Values estimated by a neural network for possibly hypothetical materials (not calculations)

We ran ML-r²SCAN on CuTeS (space group P2/m) and found that its estimated band gap is 0.0 eV.
We ran ML-r2SCAN+rVV10 on TlCo3(BO3)4 (space group C2/c) and found that its bulk modulus is 218 GPa.